Surrogate-model predictions

ML-predicted HSE06 gives the complex formed by a beryllium dopant on an aluminum site and the potassium interstitial in AlAs (aluminum arsenide) a binding energy (positive if they attract) (Fermi level at mid-gap) of 0.54 eV.
ML-r²SCAN gives strontium diffusing interstitially in 3C-silicon carbide (F-43m, No. 216) (q = +2) a migration barrier of 2.16 eV.
estimated HSE06 gives the complex formed by a vacancy on the hafnium sublattice and the chromium interstitial in monoclinic hafnia a binding energy (positive if they attract) (v_Hf(-2) + Cr_i(+2) → v_Hf–Cr_i(0)) of 5.47 eV.
estimated HSE06 gives the complex formed by a molybdenum dopant on a gallium site and a molybdenum dopant on a gallium site in β-gallium(III) oxide (C2/m, No. 12) a binding energy (positive if they attract) (Mo_Ga(0) + Mo_Ga(+1) → Mo_Ga–Mo_Ga(+1)) of 0.12 eV.
ML-predicted HSE06 predicts that the complex formed by a silver dopant on an aluminum site and a tin dopant on an aluminum site in corundum (aluminum oxide) (remark: shallow levels aren't counted) has a transition level above valence band (+1/0) of 0.89 eV.
ML-estimated HSE06 gives the complex formed by the sodium interstitial and the nickel interstitial in rutile (titanium dioxide) (remark: shallow levels aren't counted) a transition level above valence band (+2/+1) of 2.7 eV.
estimated HSE06 predicts that P on N's site next to interstitial Cl in wurtzite GaN (P63mc) has a binding energy (positive if they attract) (Fermi level at mid-gap) of 0.35 eV.
surrogate HSE06 gives Be on Ga's site next to Fe on Ga's site in zinc-blende GaP (F-43m) a binding energy (positive if they attract) (Be_Ga(-1) + Fe_Ga(-1) → Be_Ga–Fe_Ga(-2)) of -0.34 eV.
estimated HSE06 gives the complex formed by a substitutional beryllium dopant and a substitutional yttrium dopant in cubic diamond (carbon) a binding energy (positive if they attract) (Be_C(0) + Y_C(+2) → Be_C–Y_C(+2)) of 6.17 eV.
ML-estimated HSE06 predicts that the complex formed by a hafnium dopant on a gallium site and a phosphorus dopant on a gallium site in GaAs (gallium arsenide) has a binding energy (positive if they attract) (Hf_Ga(+1) + P_Ga(+2) → Hf_Ga–P_Ga(+3)) of -0.51 eV.
ML-HSE06 gives the complex formed by a substitutional palladium dopant and the lithium interstitial in Si (silicon) (remark: shallow levels aren't counted) a transition level above valence band (+1/0) of 0.49 eV.
surrogate HSE06 gives the complex formed by antisite boron on the nitrogen sublattice and the cobalt interstitial in hexagonal boron nitride a binding energy (positive if they attract) (between neutral defects) of 4.28 eV.
ML-r²SCAN predicts that Bi migration by the interstitial mechanism in ZrO2 (P42/nmc) (tetragonal, charge +1) has a migration barrier of 1.26 eV.
estimated HSE06 gives Zn on Si's site next to interstitial K in α-quartz SiO2 (P3221) a binding energy (positive if they attract) (Fermi level at the conduction band's bottom) of 0.24 eV.
surrogate HSE06 predicts that Al on Ca's site next to Zn on Ca's site in CaF2 (Fm-3m) (remark: shallow levels aren't counted) has a transition level above valence band (-1/-3) of 9.27 eV.
ML-HSE06 predicts that the complex formed by a sulfur dopant on an oxygen site and a tin dopant on a gallium site in InGaZnO4 (IGZO) (P2/m, No. 10) (ordered alloy phase) (remark: shallow levels aren't counted) has a transition level above valence band (+5/+3) of 0.12 eV.